Values estimated by a neural network for real and hypothetical materials

ML-r2SCAN with HSE06 band edges predicts that FeB4 on GaN(10-10) (remark: this method failed a lab check) has a Schottky barrier to the conduction band of 0.7 eV.
ML-r2SCAN with HSE06 band edges gives Ag3Sn on AlN(000-1) (remark: this method failed a lab check) a Schottky barrier to the conduction band of 3.7 eV.
ML-r2SCAN with HSE06 band edges gives ZrNi2Ga on c-BN(001) (remark: this method failed a lab check) a Schottky barrier to the conduction band of 3.2 eV.
ML-r2SCAN with HSE06 band edges predicts that Zr5Ge3 on InAlAs2(001) (remark: this method failed a lab check) has a Schottky barrier to the conduction band of 0.5 eV.
ML-r2SCAN with HSE06 band edges predicts that Hf4CuSi4 on ZnTe(110) (remark: this method failed a lab check) has a Schottky barrier to the conduction band of 1.0 eV.
ML-r2SCAN with HSE06 band edges predicts that La4Rh3 on Si(100) (remark: this method failed a lab check) has a Schottky barrier to the conduction band of 0.2 eV.
ML-r2SCAN with HSE06 band edges predicts that CrB2 on N-terminated diamond(100) (remark: this method failed a lab check) has a Schottky barrier to the conduction band of 3.2 eV.
ML-r2SCAN with HSE06 band edges gives ZrIr3 on GaAs(001) (remark: this method failed a lab check) a Schottky barrier to the conduction band of 0.5 eV.
ML-r2SCAN with HSE06 band edges predicts that RuSb on H-terminated diamond(110) (remark: this method failed a lab check) has a Schottky barrier to the conduction band of 4.9 eV.
ML-r2SCAN with HSE06 band edges gives YS on GaAs(100) (remark: this method failed a lab check) a Schottky barrier to the conduction band of 0.8 eV.
ML-r2SCAN with HSE06 band edges gives V2C on CdSe(10-10) (remark: this method failed a lab check) a Schottky barrier to the conduction band of -0.3 eV.
ML-r2SCAN with HSE06 band edges gives NbGa3 on BAs(110) (remark: this method failed a lab check) a Schottky barrier to the conduction band of 1.4 eV.